ML-r²SCAN+rVV10 gives a film of PtSn (10-10) on Pd2Si (11-21) a Φ(PtSn) − Φ(Pd2Si) of -0.5 eV.
ML-r²SCAN+rVV10 predicts that a film of TaN (10-11) [P-62m] on ZrTe5 (010) has a Φ(TaN) − Φ(ZrTe5) of -0.5 eV.
ML-r²SCAN+rVV10 gives I-4 Ni3P(100) on P4/mmm TiAl(001) a Φ(Ni3P) − Φ(TiAl) of 0.1 eV.
ML-r²SCAN+rVV10 predicts that Pnma ZrPtGe(100) on Im-3m Mo(111) has a Φ(ZrPtGe) − Φ(Mo) of -0.5 eV.